Machine-learning estimates, not calculations

We ran ML-predicted r2SCAN+rVV10 on trigonal PdTe$_2$(0001) on top of hexagonal Zr(0001) and found that its work of separation per unit area is 2.76 J/m2.